Values estimated by a neural network for possibly hypothetical materials (not simulated directly)

According to ML-DFT (r2SCAN), Sc2NbIn12Au3 (Ccce) has a largest principal plasma frequency of 4.23 eV. According to ML-DFT (r2SCAN), Sr6Zn2N (Fm-3m) has a N(EF) of 0.669 per eV per atom. According to ML-r2SCAN+rVV10, Ca1 Cd2 Te3 (Cc) has a Debye velocity of 1.29 km s⁻¹. At the ML-r2SCAN+rVV10 with HSE06 band edges level, N on S's site in SrY2S4 (Cmcm) (in the growth that favours it most) (remark: further charges may be stable) shows an E_f(q = 0, EF = E_VBM) of 2.33 eV. At the ML-DFT (r2SCAN) level, BaLa2In2 (C2/m) shows a σ_abs/V for a small spherical nanoparticle in water at λ = 700–1350 nm of 5.56 μm²/μm³. At the ML-DFT (r2SCAN) level, Co7 Nb3 Sb7 Ta1 Te15 (P2/m) shows a dip position in the reflection spectrum of 503 nm. According to ML-r2SCAN+rVV10, Ca3 S7 Zr2 (P4_2/mnm) has a hole effective mass in the ab plane of 1.26 mₑ. According to ML-hybrid DFT (HSE06), As2 Ca1 Cr1 O7 (P2_1/c) has a normal-incidence reflectivity from ε∞ of 0.074. According to ML-r2SCAN+rVV10 shifted to the HSE06 gap, Ag2 Cd1 Cl4 (I-42m) has a Δn at 589 nm of 0.0248. At the ML-DFT (r2SCAN) level, S6 W5 (P6_3/mcm) shows an absorptive part of the interband relative permittivity at 0.75 eV of 15.0. At the ML-DFT (r2SCAN) level, As2 Mn2 P1 Pd3 Pt1 (Pnma) shows a reflectance (λ = 550 nm) of 49.5 %. At the ML-r2SCAN+rVV10 level, Tl2SrSnTe2Se2 (Fmm2) shows a first moment of the normalized phonon density of states of 89 cm^-1.